Estimated by a model fitted to DFT

{"compound": "I4/mmm MoSi2(001)/Fm-3m SrO(100) interface", "method": "ML-r2SCAN+rVV10", "remark": "this method failed a lab check: work of separation", "work of separation [J/m²]": 1}
{"compound": "Fm-3m AcH2(111)/R-3 SbI3(01-12) interface", "method": "ML-r2SCAN+rVV10", "remark": "this method failed a lab check: work of separation", "work of separation [J/m²]": 1.7}
{"compound": "P4/mmm TaRu(101)/C2/m Sc2Si2O7(010) interface", "method": "ML-r2SCAN+rVV10", "remark": "this method failed a lab check: work of separation", "work of separation [J/m²]": 1.8}
{"compound": "I-4 Ti3Ge(101)/P6_3mc GaN(11-20) interface", "method": "ML-r2SCAN+rVV10", "remark": "this method failed a lab check: work of separation", "work of separation [J/m²]": 3.3}
{"compound": "I4/mcm Ta2Ni(110)/P-3m1 HfS2(0001) interface", "method": "ML-r2SCAN+rVV10", "remark": "this method failed a lab check: work of separation", "work of separation [J/m²]": 2.1}
{"compound": "P6/mmm YSi2(11-20) on Pnma Ru2Si(001)", "method": "ML-r2SCAN+rVV10", "work of separation [J/m²]": 3.4}
{"compound": "I-42d ZnCN2(110)/Fm-3m Li2Se(110) interface", "method": "ML-r2SCAN+rVV10", "work of separation [J/m²]": 0.8}
{"compound": "Fm-3m BaSe(100)/I4_1/amd ZrSiO4(110) interface", "method": "ML-r2SCAN+rVV10", "work of separation [J/m²]": 0.4}
{"compound": "Fm-3m Co2MnSi(110)/P6_3/mmc Nb4AlC3(0001) interface", "method": "ML-r2SCAN+rVV10", "work of separation [J/m²]": 4.5}
{"compound": "P6_3/mmc WSe2(0001)/P-4m2 InGaAs2(100) [zincblende (110)] interface", "method": "ML-r2SCAN+rVV10", "work of separation [J/m²]": 0.3}
{"compound": "P6/mmm YSi2(11-20) on Fm-3m Co2FeSi(111)", "method": "ML-r2SCAN+rVV10", "work of separation [J/m²]": 4.1}
{"compound": "Pm-3m TiTc(100)/P6_3/mmc Ti2AlC(0001) interface", "method": "ML-r2SCAN+rVV10", "work of separation [J/m²]": 4.9}
{"compound": "Cmcm HfSi2(021)/Pm-3m MgAu(111) interface", "method": "ML-r2SCAN+rVV10", "work of separation [J/m²]": 2}
{"compound": "R-3m LiPb(10-11)/I4_1md NbP(001) interface", "method": "ML-r2SCAN+rVV10", "work of separation [J/m²]": 2.4}
{"compound": "Fm-3m Co(100)/P4/mbm Hf3Si2(111) interface", "method": "ML-r2SCAN+rVV10", "work of separation [J/m²]": 4.1}
{"compound": "Pnma NiSi(001)/P2_12_12 Pd7Se4(010) interface", "method": "ML-r2SCAN+rVV10", "work of separation [J/m²]": 2.9}
{"compound": "I4/mmm TiAl3(101)/Fm-3m PbTe(100) interface", "method": "ML-r2SCAN+rVV10", "remark": "this method failed a lab check: work of separation", "work of separation [J/m²]": 1.5}
{"compound": "Fm-3m Cu(110)/Pnma Ni2Ge(100) interface", "method": "ML-r2SCAN+rVV10", "work of separation [J/m²]": 3}
{"compound": "Pm-3m LaPb3(100)/P-6m2 TaN(11-20) interface", "method": "ML-r2SCAN+rVV10", "work of separation [J/m²]": 2.6}
{"compound": "R-3m Y2C(0001)/Fd-3m Bi2Ru2O7(111) interface", "method": "ML-r2SCAN+rVV10", "work of separation [J/m²]": 5.5}
{"compound": "R-3m NaYS2(10-14)/I4/mcm SrS2(100) interface", "method": "ML-r2SCAN+rVV10", "work of separation [J/m²]": 0.6}
{"compound": "C2/c Li3TaO4(001) on Pm-3m BaSnO3(110)", "method": "ML-r2SCAN+rVV10", "work of separation [J/m²]": 1.3}
{"compound": "P6_3/mmc Ho(10-10)/Pm-3m NdCd(110) interface", "method": "ML-r2SCAN+rVV10", "work of separation [J/m²]": 2.2}
{"compound": "P6_3/mmc Zn(10-10)/Pnma PbCl2(100) interface", "method": "ML-r2SCAN+rVV10", "remark": "this method failed a lab check: work of separation", "work of separation [J/m²]": 0.3}
{"compound": "I4/mmm NbGa3(101) on Pm-3m Ni3Ge(100)", "method": "ML-r2SCAN+rVV10", "work of separation [J/m²]": 4.2}
{"compound": "Pmmn Ag3Sn(021)/P4_2/mnm TaO2(100) interface", "method": "ML-r2SCAN+rVV10", "work of separation [J/m²]": 0.6}
{"compound": "Fm-3m Cu(100)/Fm-3m SnTe(110) interface", "method": "ML-r2SCAN+rVV10", "remark": "this method failed a lab check: work of separation", "work of separation [J/m²]": 1.5}
{"compound": "interface between Na(110) and BaO-terminated BaSnO3(001) (cubic perovskite type)", "method": "ML-r2SCAN+rVV10", "remark": "this method failed a lab check: a work of adhesion's change between two substrates", "work of separation [J/m²]": 0.5}
{"compound": "Fm-3m PtIn2(111)/Fm-3m Ca(100) interface", "method": "ML-r2SCAN+rVV10", "work of separation [J/m²]": 1.9}
{"compound": "P4/nmm BiOI(001)/Cmme Pb2OClF(010) interface", "method": "ML-r2SCAN+rVV10", "work of separation [J/m²]": 0.2}
{"compound": "Fm-3m GeTe(111)/R-3 NiTiO3(0001) interface", "method": "ML-r2SCAN+rVV10", "work of separation [J/m²]": 1.1}